Surrogate-model predictions

At the ML-estimated HSE06 level, the Ca–vacancy complex (CaIn–VO) in bixbyite In2O3 (Ia-3, No. 206) shows a binding energy (positive if they attract) (Fermi level at mid-gap) of 1.02 eV.
According to estimated HSE06, the In–vacancy complex (InAl–VLa) in rhombohedral LaAlO3 (R-3c, No. 167) has a binding energy (positive if they attract) (In_Al(0) + v_La(-1) → In_Al–v_La(-1)) of 0.56 eV.
At the ML-HSE06 level, the Be–Li complex (Be_B–Li_i) in cubic BAs shows a binding energy (positive if they attract) (between neutral defects) of 2.54 eV.
At the ML-HSE06 level, the Ni–Ti complex (Ni_Ti–Ti_i) in anatase TiO2 (I4_1/amd, No. 141) shows a binding energy (positive if they attract) (Ni_Ti(-2) + Ti_i(+3) → Ni_Ti–Ti_i(+1)) of 1.05 eV.
According to ML-estimated HSE06, the Ba–I complex (BaHf–IO) in monoclinic HfO2 (P2_1/c, No. 14) has a binding energy (positive if they attract) (Ba_Hf(+1) + I_O(+4) → Ba_Hf–I_O(+5)) of 2.46 eV.
At the ML-estimated HSE06 level, the Mg–Zn complex (MgSn–ZnSn) in rutile SnO2 shows a binding energy (positive if they attract) (Mg_Sn(-2) + Zn_Sn(-1) → Mg_Sn–Zn_Sn(-3)) of -0.13 eV.
According to ML-predicted HSE06, the Sc–Cr complex (Sc_Si–Cr_i) in β-Si3N4 has a binding energy (positive if they attract) (Sc_Si(-1) + Cr_i(-1) → Sc_Si–Cr_i(-2)) of 0.13 eV.
At the ML-HSE06 level, the Sr–Sr complex (SrB–SrB) in h-BN (P6_3/mmc, No. 194) shows a binding energy (positive if they attract) (Sr_B(-1) + Sr_B(0) → Sr_B–Sr_B(-1)) of 1.71 eV.